Machine-learning estimates, not calculations

According to surrogate r2SCAN+rVV10, F-43m GaAs(100) on Ibam SiS2(010) has a work of separation of 0.32 J/m².
At the surrogate r2SCAN+rVV10 level, R-3m NaRhO2(10-14) on F-43m TbNiSb(110) shows a work of separation of 2.22 J/m².
At the surrogate r2SCAN+rVV10 level, the TbMg(111)/BeS(110) interface (remark: this method failed a lab check: work of separation) shows a work of separation of 1.26 J/m².
According to surrogate r2SCAN+rVV10, the BaAgSb(10-10)/InSb(110) interface has a work of separation of 0.76 J/m².
According to surrogate r2SCAN+rVV10, the FeNi3(110)/Ni3Ge(111) interface has a work of separation of 3.68 J/m².
According to surrogate r2SCAN+rVV10, the Ta3Al2C(100)/Ca4As2O(001) interface (remark: this method failed a lab check: work of separation) has a work of separation of 1.58 J/m².
At the surrogate r2SCAN+rVV10 level, the Ti3AlC(100)/RuS2(100) interface (remark: this method failed a lab check: work of separation) shows a work of separation of 3.34 J/m².
According to surrogate r2SCAN+rVV10, the LuPd(110)/Li(110) interface has a work of separation of 1.61 J/m².